Learned estimates of DFT results for materials that may not exist

* amorphous B46Al35P19 oxide: ML-r2SCAN+rVV10 (remark: a learned potential made the glass) Young's modulus 56 GPa
* AlGa6Te2AsSe6 [P2/c], neutral Se vacancy, Se-rich: ML-r2SCAN meta-GGA formation energy 2.42 eV
* ScSn2 [I4/mmm, no. 139]: ML-r2SCAN meta-GGA shear modulus 39.3 GPa
* Cu3TaTe4 [P-43m], neutral Te vacancy, Te-rich: ML-r2SCAN+rVV10 formation energy 3.87 eV
* VTe2 contact to 1L PbI2: ML-r2SCAN+rVV10 with HSE06 band edges (remark: this method failed a lab check) electron barrier 0.61 eV
* Pb(001) on LaScO3(100) (orthorhombic perovskite structure): ML-r2SCAN+rVV10 with HSE06 band edges electron barrier 2.38 eV
* BaMnSc2S5(110) surface [Pmc21, no. 26]: ML-r2SCAN+D4 ionization energy 4.93 eV
* Nb2SiBi2H14C19 [P-1, no. 2]: ML-r2SCAN+rVV10 mean electron effective mass 2.30 m_e
* a-Si0.9Ba0.1O1.9/4H-SiC: ML-r2SCAN with hybrid band edges (remark: a learned potential made the glass; this method failed a lab check) electron barrier 2.67 eV
* interface of GaP0.1875As0.8125 with AlN0.1875As0.8125 (substrate: GaAs(001)): ML-HSE06 with spin–orbit coupling (remark: this method failed a lab check) hole barrier from the first layer into the second 0.53 eV
* GaIn(10-1) surface [C2/m, no. 12]: ML-r2SCAN+rVV10 work function 4.09 eV
* Zr30In5CSn18(11-20) surface [R-3m, no. 166]: ML-r2SCAN meta-GGA work function 4.20 eV
* Hf3Sc4Ag2PIr2 [P21/m, no. 11]: ML-r2SCAN meta-GGA shear modulus 44.7 GPa
* Mo2Co3Rh3(101) surface [Pm, no. 6]: ML-DFT (PBEsol) work function 4.71 eV
* HfNiGa [P-62m, no. 189], interstitial gallium diffusion, path: the easiest: ML-r2SCAN on a learned potential's paths migration barrier 0.36 eV
* Ca2Si [Pnma, no. 62], substitutional terbium on the calcium site (Tb_Ca): ML-HSE06 hybrid DFT (remark: further charges may be stable; 4f levels left out) transition level above valence band (+1/0) 0.70 eV
* Ti2S2Se [R-3m, no. 166]: ML-DFT-LDA shear modulus 37.6 GPa
* Cu2AlBSe4 [I-4], Hf on Cu's site: ML-HSE06 hybrid DFT (remark: further charges may be stable) transition level above valence band (0/-1) 1.97 eV
* Zr2N2Se [P63/mmc], Tl on Zr's site, in the growth that favours it most: ML-r2SCAN with HSE06 band edges (remark: further charges may be stable) formation energy with Fermi level in mid gap 3.27 eV
* CrGeTeO8 [P21/c, no. 14]: ML-HSE06 hybrid DFT predicted band gap 3.32 eV
* CaAg6Ge2(111) surface [P-42m, no. 111]: ML-r2SCAN+rVV10 work function 4.14 eV
* CsCuSiS3 [C2221, no. 20]: ML-r2SCAN+rVV10 predicted band gap 2.52 eV
* interface of Sr0.5Pb0.5Zr0.75Ti0.25O3 with BaTiO3 (substrate: KTaO3(001)): an ML model of a dielectric-dependent hybrid with spin–orbit coupling (remark: this method failed a lab check) electron barrier from the first layer into the second -1.01 eV
* ScMgRh [Pnma, no. 62]: ML-r2SCAN meta-GGA shear modulus 29.8 GPa